Rough figures, taken from calculations and perturbed at random.

What does approximate r²SCAN (VASP, relaxed) give for the change in electron barrier height (ΔΦB,n) of P for Si in plane 2 (site 1, with 1 Ge and 3 Si as neighbours) at a contact of amorphous Ti0.50(Si,Ge)0.50 on Si0.5Ge0.5, sample 1? -0.1 eV.
With exchange and correlation described by approximate r²SCAN, the impurity segregation energy (interface minus bulk AlN) for the AlN/GaN(0001) heterojunction with an interfacial Cu interstitial (2.85×10¹⁴ atoms/cm²) is -0.58 eV.
Going by approximate HSE06 + spin-orbit coupling, the conduction band offset of the second layer with respect to the first layer for the Al0.375Ga0.625As0.0625Sb0.9375–In0.875Al0.125As heterointerface, strained to InP (001) should be about -0.81 eV.
In this work, the valence band offset of the first layer with respect to the second layer for the In0.125Al0.75Ga0.125N–GaN heterointerface, strained to GaN (0001) (remark: this method failed a lab check: barrier for holes) at the approximate HSE06 + spin-orbit coupling level is -0.14 eV.
The approximate HSE06 data give the (+2/0) CTL below the CBM for the point defect V_O in α-quartz silica (P3_221, trigonal) as 5.3 eV.
With exchange and correlation described by approximate HSE06, the (+2/0) CTL below the CBM for the Sn_Ga–Cl_O complex in β-gallium(III) oxide (C2/m, monoclinic) (remark: at or just beyond a band edge in HSE06) is about -0.39 eV.
In the approximate r²SCAN description of the F_i–Al_Ga complex in wurtzite gallium nitride (P6_3mc, hexagonal) (remark: Al_Ga–F_i can rearrange into a lower defect; F_i can rearrange into a lower defect), the complex binding energy (Al_Ga^× + F_i′ -> (Al_Ga–F_i)′, energy cost of separating the pair) is about 0.23 eV.
Estimated mean segregation energy ΔE_seg per point defect for the O-doped Cu Σ3(111) grain boundary (tight substitutional site, 7-fold cell) (approximate r²SCAN (VASP, on a learned potential's structure, cutoff ev: 450, mesh ang: 32)): about 0.44 eV.
Property: mean segregation energy ΔE_seg per point defect; system: a Σ13(134) grain boundary in Ir with C in hole 3 and F for its roomy atom and N for its tight atom; approximate r²SCAN (Ansatz, on a learned potential's structure, mesh ang: 32) value: about -1.0 eV.
The approximate r²SCAN number for the interface segregation energy E_seg with respect to bulk Si of the Si0.75Ge0.25/Si(001) heterostructure with an interfacial Ge or Si atom replaced by C (0.42×10¹⁴ atoms/cm²) (remark: the alloy is an ordered stand-in) is about 0.02 eV.
Density functional theory with approximate r²SCAN puts the substitutional impurity energy in the second atomic plane of silicon, referenced to the principal interface site for selenium substituted for germanium or silicon at the interface of Ge grown on Si(001) (1.69×10¹⁴ atoms/cm²) at 0.1 eV.
The (0/-2) CTL above the VBM for the V_Ga–Ge_Ga complex in β-gallium(III) oxide (C2/m, monoclinic), according to approximate r²SCAN, is 0.93 eV.
At the approximate r²SCAN+rVV10 with HSE06 band edges level, the Schottky barrier height for holes for monolayer WSSe (Se side down) on a TaN(110) electrode (remark: this method failed a lab check: a barrier's change between two contacts, against spectra) is 1.1 eV.
Our approximate r²SCAN estimate of the lowest energy found at a separation of 3.64 Å relative to the nearest-neighbor pair (charge state +2) for the Zr_Ga–F_O complex in β-gallium(III) oxide is -0.21 eV.
Approximate r²SCAN+rVV10 with HSE06 band edges conduction band offset of the top layer with respect to the bottom layer for the YOBr/HfS2 vdW heterojunction: about 2.77 eV.
